Estimated by a model fitted to DFT

Compound  Theory  Remark  W_sep [J/m2]
Bi (0001) on top of S-terminated Ti2SC (0001)  estimated r2SCAN+rVV10  this method has passed no lab check, and failed one on pairs that react  0.65
Pm-3n Mo3Ge(110) on Ia-3 Lu2O3(110)  estimated r2SCAN+rVV10  this method failed a lab check: work of separation  2.26
Immm K2PtS2(001) on Fm-3m SrF2(111)  estimated r2SCAN+rVV10  -  0.25
Au (111) [Fm-3m] on top of TbTe (100) [Fm-3m]  estimated r2SCAN+rVV10  -  1.67
ZrSiSe (001) [P4/nmm] on top of Ta2B (211) [I4/mcm]  estimated r2SCAN+rVV10  -  1.81
PdHg (101) [P4/mmm] on top of Zr3AlN (001) [Cmcm]  estimated r2SCAN+rVV10  -  2.84
K (110) on top of Ti-terminated Ti2SnC (0001)  estimated r2SCAN+rVV10  this method has passed no lab check, and failed one on pairs that react  0.92
Pm-3m AuZn(110) on Pnnm PtO2(100)  estimated r2SCAN+rVV10  this method failed a lab check: work of separation  3.13